{"formula": "zinc vanadium tin oxide ZnVSnO₅", "sg": "P1̄, no. 2", "xc": "ML-r²SCAN+U", "incompressibility [GPa]": 122}
{"formula": "Fr₄SF₂", "sg": "Cmmm, no. 65", "xc": "ML-r²SCAN+rVV10", "incompressibility [GPa]": 16}
{"formula": "Nd5Nb2Se2Cl3O15", "sg": "C2/m", "xc": "ML-DFT (r2SCAN)", "incompressibility [GPa]": 72}
{"formula": "tin indium fluoride SnInF₄", "sg": "C2/c, no. 15", "xc": "ML-r²SCAN+U", "incompressibility [GPa]": 30}
{"formula": "titanium silicide TiSi₃₁", "sg": "I4̄3m, no. 217", "xc": "ML-DFT (r2SCAN)", "incompressibility [GPa]": 93}
{"formula": "W₄Al₂Be₄Ti₃C₈", "sg": "P1, no. 1", "xc": "ML-DFT (PBEsol)", "incompressibility [GPa]": 242}
{"formula": "barium calcium magnesium telluride Ba₉Ca₄Mg₃Te₁₆", "sg": "P4/nmm, no. 129", "xc": "ML-r²SCAN+D4", "incompressibility [GPa]": 33}
{"formula": "Hf5Tl2B8", "sg": "P-3m1", "xc": "ML-DFT (r2SCAN)", "incompressibility [GPa]": 157}